Estimates for ideal, clean interfaces

Task: estimate the ML-r2SCAN+rVV10 result for RuIn₃(101) covered by CaPtO₃(110).
Answer: work of separation 2.88 J/m^2

Task: estimate the ML-r2SCAN+rVV10 result for CaHBr(001) covered by LuMg(111) (remark: this method failed a lab check: work of separation).
Answer: work of separation 0.36 J/m^2

Task: estimate the ML-r2SCAN+rVV10 result for Pmmn CuTe(001) on Fm-3m PbSe(100) (remark: this method failed a lab check: work of separation).
Answer: work of separation 0.31 J/m^2

Task: estimate the ML-r2SCAN+rVV10 result for Nb₂Se(100) covered by TiRu(100).
Answer: work of separation 3.17 J/m^2

Task: estimate the ML-r2SCAN+rVV10 result for Ag₂SiS₃(001) covered by VB₂(101̄2) (remark: this method failed a lab check: work of separation).
Answer: work of separation 2 J/m^2

Task: estimate the ML-r2SCAN+rVV10 result for SnO₂(101) covered by ZnF₂(110).
Answer: work of separation 1.76 J/m^2

Q: What does ML-r2SCAN+rVV10 give for Cr₃Si(100) covered by ZrN(100)?
A: The work of separation is 3.85 J/m^2.

Q: What does ML-r2SCAN+rVV10 give for La₂O₂Se(011̄1) covered by MoP₂(010) (remark: this method failed a lab check: work of separation)?
A: The work of separation is 0.86 J/m^2.